Estimates, from a fitted model

# ML-estimated incompressibility [GPa]; ML-estimated thermal conductivity [W/(m K)]
Sb2Se6Si3Te3 | 23.9 0.9
SrNiAsF | 71 3.8
Ba0.85Fe0.15Se | 39.9 1.0
C6.9N0.1Cl6 | 9.8 2.8
CoIn5S | 62 9
Fe2S3 | 62 5.1
GdCl2.7F0.3 | 43.0 1.3
Co4PrSb9Si3 | 102 3.2
Ba0.62Sr0.38MoO4 | 60 3.0
Fe2.73Co0.27O4 | 191 7.2
Pb0.98Bi0.02S | 53 1.8
HfNbMnN0.95P0.05 | 205 11
BeSnP2 | 80 19
Nb0.2Mo0.8 | 245 120
AlMn2 | 150 20
Te3Y2 | 39.1 1.7